Estimates, from a fitted model

# ML-estimated Debye temperature [K]; ML-estimated coefficient of thermal conductivity [W/(m K)]
BaInPt0.98Ag0.02, 177, 13
TmHfCu₂, 245, 29
DyTc₃ (No. 194), 257, 16
YbPt₆.₃Ga₅.₇, 253, 22
Pb₀.₅₁Sn₀.₄₉Se₀.₆Te₀.₄ (No. 225), 185, 1.1
Fe₂SnRh, 309, 26
Ta0.8Ti0.2V, 281, 15
Al₂Co, 578, 32
Fe2.64Ge0.7Si0.3Te2, 220, 3.0
Ca4Nb2O (I4/mmm), 298, 4.4
MgCNi, 429, 20
Cs6Sr4Cu12Se13, 198, 0.58
Ca₀.₉₇Ir₀.₀₃Al₄, 370, 31
FeNi₃Br, 266, 13
AlP₀.₉₈Pt₀.₀₂SSe₃ (No. 1), 214, 1.9
SiMoRu, 489, 13